Properties predicted by machine learning.

We ran ML-r2SCAN+U on V3Mo2WO9 [P-1] and found that its hole eff. mass is 6 m_0.
We ran ML-r2SCAN+rVV10 on AgCl6Cs2Y [Fm-3m, no. 225] and found that its hole eff. mass is 1.2 m_0.
We ran ML-r2SCAN+rVV10 on KRb2Te4U [P2/m, no. 10] and found that its hole eff. mass is 1.8 m_0.
We ran ML-r2SCAN+rVV10 on BaAl2S4 [Cccm] and found that its hole eff. mass is 1.3 m_0.
When Cl6CsHgTl [P312, no. 149] is calculated with ML-r2SCAN+rVV10, the hole eff. mass is 10 m_0.
When O6Ra2SnZr [Fm-3m, no. 225] is calculated with ML-DFT (r2SCAN), the hole eff. mass is 2.3 m_0.
We ran ML-r2SCAN+U on BeGeO7TiZn [P-1, no. 2] and found that its hole eff. mass is 3 m_0.
When BrClCs6O2 [Cmmm, no. 65] is calculated with ML-r2SCAN+rVV10, the hole eff. mass is 2.1 m_0.
When Rb4Se14Te3 [C2/c, no. 15] is calculated with ML-DFT (r2SCAN), the hole eff. mass is 1.5 m_0.
When C14H12CdO8S [P2/c] is calculated with ML-r2SCAN+rVV10, the hole eff. mass is 6 m_0.
We ran ML-DFT (r2SCAN) on Hf2O6RbY [P2/m, no. 10] and found that its hole eff. mass is 3.1 m_0.
We ran ML-r2SCAN+rVV10 on AtFeO [P4/nmm, no. 129] and found that its hole eff. mass is 0.6 m_0.
When CdIn2S4 [P-42m, no. 111] is calculated with ML-r2SCAN+rVV10, the hole eff. mass is 1.0 m_0.
When C8H24Ge2InAl [P-1, no. 2] is calculated with ML-r2SCAN+rVV10, the hole eff. mass is 8 m_0.
We ran ML-r2SCAN+U on GeNi31O32 [Pm-3m, no. 221] and found that its hole eff. mass is 2.4 m_0.
We ran ML-HSE06 with spin-orbit coupling where it matters, averaged at 300 K, over all directions on C6O2N4F6 [P21/c] and found that its average effective mass of holes with the HSE06 hybrid functional is 8 m_0.
We ran ML-DFT (r2SCAN) on AgO16U2VY5 [P1, no. 1] and found that its hole eff. mass is 14 m_0.
When Ag3Br18I6Sb3Zr4 [C2/c, no. 15] is calculated with ML-r2SCAN+rVV10, the hole eff. mass is 4 m_0.
When C8H10F3N3O3 [P-1] is calculated with ML-r2SCAN+rVV10, the hole eff. mass is 12 m_0.
We ran ML-r2SCAN+U on F8Fe2Sr [P21/c, no. 14] and found that its hole eff. mass is 17 m_0.
We ran ML-DFT (r2SCAN) on Co3In3PdS13V2Zr3 [Cmcm, no. 63] and found that its hole eff. mass is 2.5 m_0.
When Na3CoCuS2O10 [C2] is calculated with ML-r2SCAN+U, the hole eff. mass is 10 m_0.
We ran ML-r2SCAN+U+rVV10 on Cl6Fr4Mn [P31c, no. 159] and found that its hole eff. mass is 16 m_0.
We ran ML-r2SCAN+rVV10 on BaGa2Li2S3Si2Te6 [Cc, no. 9] and found that its hole eff. mass is 0.9 m_0.